compound, symmetry, case, method, remark, result
MoAlSb(11-21) surface, "P3_212, #153", -, an ML model of the study of adsorption in HSE06+D4 (starting from r2SCAN's structures), -, HSE06-D4 Ead of N -1.3 eV
film of NbAu2 (10-10) on PbSe (100), -, -, ML-r2SCAN+rVV10 with HSE06 band edges, this method failed a lab check, n-type SBH -0.2 eV
Y4MnO7, Cm, -, ML-r2SCAN meta-GGA, -, conduction-band effective mass 0.8 m0
amorphous Al61Hf24Mo15 oxide, -, -, ML-r2SCAN+rVV10, a learned potential made the glass, Young modulus 136 GPa
Co5Rh, "P-62m, #189", -, ML-GGA-PBEsol, -, room-temperature resistivity 6 micro-ohm cm
RbLuS2 (10-14)/trigonal SiO2 (01-11) interface, -, -, ML-r2SCAN+rVV10 with HSE06 band edges, -, valence band offset (film relative to the substrate) 3.3 eV
BaO-terminated BaSnO3 (001) (cubic perovskite type)/Co (0001) interface, -, -, ML-r2SCAN+rVV10 with HSE06 band edges, -, n-type SBH -0.4 eV
Ba16Ag8Sc7GaO32(001) surface, "I4/mmm, #139", from the bulk band edges, ML-HSE06 hybrid DFT, -, E_vac − E_VBM 3.9 eV
TiSc2N3(01-18) surface, "R-3m, #166", -, ML-r2SCAN meta-GGA, -, WF 2.4 eV
a-Si0.54Al0.38Ti0.08Ox, -, -, ML-r2SCAN meta-GGA, a learned potential made the glass, energy of formation (E_form) -3.0 eV atom⁻¹
LaGaAg2Te4, "I-42d, #122", -, ML-r2SCAN meta-GGA, -, electronic part of the relative permittivity (εel) 10
a-Te0.41Hf0.3Al0.18Ta0.11Ox, -, -, ML-r2SCAN+rVV10, a learned potential made the glass, mass density 6.4 g/cm3